ML estimates for known or invented materials.

Within ML-r2SCAN+rVV10, non-crystalline GeAsTeSe (atomic ratio Ge:As:Te:Se = 12:34:22:32) (remark: a learned potential made the glass) is found to have a mean bond distance of 2.50 Å.

Within ML-r2SCAN meta-GGA, orthorhombic Ag2PbTeS6 in Pnn2, no. 34 is found to have a cohesive energy with SOC of 2.8 eV per atom.

trigonal BaSr3Al8 in P3m1, no. 156 was studied in ML-r2SCAN meta-GGA, where its Young's modulus equals 88 GPa.

Within ML-r2SCAN meta-GGA, Sr7HfSb14Rh5Au7 in Cmmm is found to have a universal elastic anisotropy index of 0.21.

Within ML-r2SCAN meta-GGA, Ca6Ce2Ni3Ir9Os4 in P1 is found to have a product of resistivity and electron mean free path along the most favourable axis of 19 ×10⁻¹⁶ Ω m².

Within ML-r2SCAN+rVV10 and r2SCAN, tetragonal AuAl5Se8 in P-42m, no. 111 is found to have an electron Fröhlich coupling constant of 0.5.

Within ML-r2SCAN meta-GGA, orthorhombic Gd3BiO7 in Amm2, no. 38 is found to have a width of the widest forbidden frequency range between phonon bands of 0 cm^-1.

Al3Sc(111) on OsB2(110) (ruthenium diboride structure) was studied in ML-r2SCAN+rVV10 (remark: this method failed a lab check), where its wetting angle equals 0 °.

cubic NaV7SnS14 in I-43m, no. 217 was studied in ML-r2SCAN meta-GGA, where its formation energy E_f calculated with spin–orbit coupling (SOC) equals -1.1 eV per atom.

β′-TaRu(111) deposited on hexagonal CdSe(10-10) was studied in ML-r2SCAN+rVV10, where its minimum distance across the interface d_min equals 2.5 Å.

Al3Ga2Co3O12 in C2/m (at 300 K) was studied in ML-r2SCAN+U, where its upper cut-off frequency enclosing 90% of the integrated spectral thermal conductivity κ(ω) equals 221 cm^-1.

F-43m BAs(110) on C2/m AlNbO4(001) was studied in ML-r2SCAN+rVV10, where its minimum distance across the interface d_min equals 1.5 Å.

Zn2TeS in P1 was studied in ML-r2SCAN+rVV10, where its elastic stiffness constant C12 equals 40 GPa.

non-crystalline Zn–Si–Lu–Y–O (15 at.% Zn, 12.2 at.% Si, 8.1 at.% Lu, 5.3 at.% Y and 59.4 at.% O) was studied in ML-r2SCAN+rVV10 (remark: a learned potential made the glass), where its average number of nearest neighbors per cation equals 4.8.

Within ML-r2SCAN+rVV10, triclinic Cs2As2Se3S in P1, no. 1 is found to have a density of states effective mass of holes of 6 m_0.

Within ML-r2SCAN meta-GGA, monoclinic W2Co3Ir3 in Pm, no. 6 is found to have a total DOS at the Fermi energy calculated with SOC of 0.49 per eV per atom.

Within ML-r2SCAN+rVV10, P63/mmc NbSe2(0001) on P63/mmc Ru(0001) is found to have a work function difference (NbSe2 minus Ru) of 0.7 eV.

Within ML-r2SCAN+U and PBEsol+U, monoclinic Bi3FeC7 in P2_1, no. 4 is found to have a largest piezoelectric shear constant d of 14 pC/N.

Within ML-r2SCAN+rVV10, non-crystalline Ti–Zr–Al–Ge–O (18.2 at.% Ti, 6.8 at.% Zr, 5.5 at.% Al, 3.8 at.% Ge and 65.8 at.% O) (remark: a learned potential made the glass) is found to have an average number of nearest neighbors per cation of 5.5.

monoclinic Ba2Rh3O8 in C2/m, no. 12 was studied in ML-r2SCAN meta-GGA, where its bulk modulus under hydrostatic loading equals 112 GPa.

hexagonal Ca3SiGa3Ge2 in P-62m, no. 189 was studied in ML-r2SCAN meta-GGA, where its bulk modulus under hydrostatic loading equals 58 GPa.

The (101) facet of orthorhombic ZnSb2S4 in Pnma, no. 62 was studied in ML-r2SCAN meta-GGA, where its direction-averaged surface stress (tensile positive) equals 0.1 N/m.

Y6BiSn3S2 in C2/m was studied in ML-r2SCAN+rVV10, where its square root of the mean-square Fermi velocity equals 5.5 ×10⁵ m/s.

monoclinic ZnAu2SnTe3S in Cm, no. 8 was studied in ML-r2SCAN+rVV10, where its 550 nm reflectance equals 32 %.

Within ML-r2SCAN meta-GGA, monoclinic Ba2SiS8O28 in P2_1/c, no. 14 is found to have an energy separation between the two lowest conduction bands of 0.3 eV.

Within ML-r2SCAN meta-GGA, GeOSe in P-4 is found to have a m*_DOS (electrons) of 0.4 m_0.

tetragonal PdCu2 in I4_1/acd, no. 142 was studied in ML-r2SCAN meta-GGA, where its total solar absorptance of an opaque surface equals 32 %.

monoclinic Ag2TeS3 in Cc, no. 9 was studied in ML-r2SCAN+rVV10 and r2SCAN, where its magnitude of the piezoelectric charge constant under hydrostatic pressure equals 27.5 pC/N.

Within ML-r2SCAN meta-GGA, orthorhombic Ba2PdF6 in Cmce, no. 64 is found to have a zero-point energy (ZPE) of 39 meV atom⁻¹.

rhombohedral Hf2AlN in R3m, no. 160 was studied in ML-r2SCAN meta-GGA, where its elastic stiffness constant C13 equals 97 GPa.

Within ML-r2SCAN and HSE06, GaPd4Ru3F28 in Cm is found to have an optical reflectivity at photon energies below Eg of 0.09.

spinel cadmium orthogermanate was studied in ML-r2SCAN meta-GGA, where its energy of cohesion equals 4.0 eV per atom.